ML estimates for real and hypothetical materials (not calculations).

Mg2IrPtGa4 (Amm2) by ML-DFT-r2SCAN => hydrostatic bulk modulus 104 GPa
Pm-3m TiIr3(110) on P-3m1 La2O3(0001) by ML-r²SCAN+rVV10 with HSE06 band edges (remark: this method failed a lab check) => hole barrier 3.10 eV